Within ML-DFT-r2SCAN, AlCu5P (space group P4/mmm, #123) is found to have an elastic constant (C12) of 89 GPa.

MnSi3 (space group Pnma, #62) was studied in ML-DFT-r2SCAN, where its elastic constant (C66) equals 123.9 GPa.

Sr2SnO2Se2 (space group I4/mmm) was studied in ML-DFT-r2SCAN, where its r2SCAN gap without the coupling equals 0.82 eV.

SnS3 (space group Cmcm) was studied in ML-r2SCAN+rVV10, where its highest plasma frequency equals 1.61 eV.

Mg2SSc (space group Cmcm, #63) was studied in ML-DFT-r2SCAN, where its interband ε2 (3 eV) equals 7.24.

Au2O12V3Zn3 (space group C2/c, #15) was studied in ML-r2SCAN+U shifted to the HSE06 gap, where its birefringence at 589 nm equals 0.53.

PbHf15O32 (space group P1) was studied in ML-r2SCAN0, where its density equals 10.2 g/cm³.

A Zn_In center in Ag2AlInTe4 (space group I-4, #82) was studied in ML-r2SCAN+rVV10 with HSE06 band edges (remark: further charges may be stable), where its transition level below conduction band (+1/0) equals 1.66 eV.

Within ML-r2SCAN+U, Cs2Fe3O8 (space group P4bm, #100) is found to have a magnon bandwidth of 127 meV.

Within ML-DFT-r2SCAN, Ba2GaIr4Sb3 (space group Immm, #71) is found to have a formation energy with spin-orbit coupling of -0.53 eV/atom.

A V_Se center in Li2Se7W2 (space group P-1, #2) was studied in ML-r2SCAN with HSE06 band edges (remark: further charges may be stable), where its transition level below conduction band (+1/0) equals 0.68 eV.

B2CN3NdTh (space group R32, #155) was studied in ML-r2SCAN shifted to the HSE06 gap, where its onset of direct absorption at 1 per μm equals 1.97 eV.

F15In5Sc2 (space group P1, #1) was studied in ML-r2SCAN and HSE06, where its ionic permittivity equals 13.5.

IrKLi6O6 (space group R-3m, #166) was studied in ML-DFT-r2SCAN, where its estimated least direct gap equals 0.42 eV.

RbBiO2 (space group C2/m) was studied in ML-DFT-r2SCAN, where its hole density of states mass equals 4.6 m_e.

The (112) facet of scandium tantalate (space group I41/a, #88) was studied in ML-DFT-r2SCAN, where its filled surface states above valence top equals 0.402 eV.

Within ML-r2SCAN+rVV10, Rb3Na3Rh4Br9Cl9 (space group Pm) is found to have a vibrational free energy (200 K) of -2.8 meV/atom.

CFeLa2Pt (space group P4/mmm, #123) was studied in ML-DFT-r2SCAN, where its interband ε2 (5 eV) equals 7.59.

AlN(10-10) contacted by NbCrN was studied in ML-r2SCAN with HSE06 band edges (remark: this method failed a lab check), where its hole barrier equals 2.95 eV.

Within ML-DFT-r2SCAN, BaZr(AsO4)2 (space group I-4m2) is found to have a Debye temperature of the mean phonon frequency of 735 K.

Within ML-r2SCAN+U+rVV10 shifted to the HSE06 gap, BrCdI (space group P63mc, #186) is found to have a refractive index at 589 nm (along c) of 2.18.

Ge4PtSr2Y3 (space group P-4m2, #115) was studied in ML-DFT-r2SCAN, where its least unscreened plasma energy over polarisations equals 0.96 eV.

C11H10AuI4Rh (space group P-1) was studied in ML-r2SCAN+rVV10 shifted to the HSE06 gap, where its efficiency of an ideal solar cell 0.5 μm thick by direct absorption equals 18.6 %.

Within ML-DFT-r2SCAN, Au5CaMg (space group I-4m2, #119) is found to have an interband ε2 (5 eV) of 5.10.